formula, symmetry, functional, workfunction [eV]
monoclinic ZnAg5IrAu5(010) surface, "Cm, no. 8", ML-r²SCAN, 4.72